At the ML-r2SCAN meta-GGA level, La2I2Br(001) surface [C2/m, monoclinic] shows an ionization potential (IP) of 3.92 eV.
According to ML-r²SCAN+rVV10 with HSE06 band edges, R-3 Te4O9(0001) on P63/mmc GaS(0001) has a barrier height for holes going from the film to the substrate of -1.37 eV.
At the ML-r²SCAN+rVV10 level, C4B6O10 [P21/c, monoclinic] shows a hole mass of 3.4 m₀.
According to ML-r2SCAN meta-GGA, Sr2Bi4WSO11 [P-1, triclinic] has a formation energy per atom of -1.92 eV per atom.
At the ML-r²SCAN with HSE06 band edges level, Sc on Ca's site in CaH2 [Pnma] (in the growth that favours it most) (remark: further charges may be stable) shows a formation energy for E_F in the middle of the band gap of -0.22 eV.
At the ML-r2SCAN meta-GGA level, MgBe6N4(110) surface [Pm, monoclinic] shows a γ_surf of 1.22 J/m^2.
At the ML model of the study of adsorption in HSE06+D4 (starting from r²SCAN+rVV10's structures) level, the (100) surface of Nb3Li2La [P4132] shows an adsorption energy of hydrogen from HSE06 with the D4 dispersion correction of -1.08 eV.
According to ML-r2SCAN meta-GGA, BaN [P63/mmc, hexagonal] has a modulus of rigidity of 18.9 GPa.
According to ML-HSE06 hybrid DFT, amorphous Ga77Ca23 oxynitride with 20% N (remark: a learned potential made the glass) has a predicted gap with tail states of 3.44 eV.
At the ML-r2SCAN meta-GGA level, Ni5Pt3 [R-3m, rhombohedral] shows an incompressibility of 224 GPa.
According to ML-r2SCAN meta-GGA, BiRh2Ga2 [P4/mbm, tetragonal] has an incompressibility of 139 GPa.
According to ML-r2SCAN meta-GGA, GaAsF6 [R-3] has a high-frequency relative permittivity of 2.59.
According to ML-r2SCAN meta-GGA, orthorhombic scandium tungstate has a hole mass of 7.9 m₀.
At the ML-r²SCAN+rVV10 level, non-crystalline hafnium titanium silicon oxide (Hf0.84Ti0.1Si0.06O2) (remark: a learned potential made the glass) shows a tensile modulus of 142 GPa.
According to ML-HSE06 hybrid DFT, the sulfur self-interstitial (S_i) in Pb3Hf2S7 [Cmc21, orthorhombic] (remark: further charges may be stable) has a trap level E_t − E_v (0/+1) of 0.42 eV.
At the ML-r2SCAN meta-GGA level, CaSi2BiClO4 [P21/m, monoclinic] shows an effective mass of electrons of 0.60 m₀.